Learned estimates of DFT results for real and hypothetical materials

Compound & Symmetry & Case & Functional & Solution energy relative to the elemental solute [eV] \\
\hline
fcc nickel & - & dilute solid solution of palladium & ML-r2SCAN meta-GGA & 0.3 \\
body-centered cubic vanadium metal & - & dilute solid solution of silicon & ML-r2SCAN meta-GGA & -1.6 \\
hexagonal titanium (Ti) & P6$_3$/mmc & dilute solid solution of hafnium & ML-r2SCAN meta-GGA & 0.2 \\
face-centered cubic metallic rhodium & - & dilute solid solution of hafnium & ML-r2SCAN meta-GGA & -2.6 \\
cubic columbium (Nb) & Im-3m & dilute solid solution of chromium & ML-r2SCAN meta-GGA & 0.4 \\
Al & Fm-3m & dilute As solute & ML-r2SCAN meta-GGA & 0.8 \\
hexagonal iridium (Ir) & P6$_3$/mmc & dilute solid solution of manganese & ML-r2SCAN meta-GGA & -0.9 \\
hexagonal yttrium (Y) & P6$_3$/mmc & dilute solid solution of germanium & ML-r2SCAN meta-GGA & -1.4 \\
tetragonal elemental gallium (Ga) & I4$_1$/amd & dilute solid solution of manganese & ML-r2SCAN meta-GGA & -0.1 \\
rhombohedral elemental bismuth (Bi) & R-3m & dilute solid solution of iridium & ML-r2SCAN+rVV10 & 1.9 \\
Ta & Im-3m & dilute Ge solute & ML-r2SCAN meta-GGA & -0.6 \\